Estimates for ideal, clean interfaces

CrB-type NiB(010) deposited on chalcopyrite MgGeP$_{2}$(101) by ML-predicted r2SCAN+rVV10 (remark: this method failed a lab check: work of separation) → W$_{sep}$ 1.47 J/m^2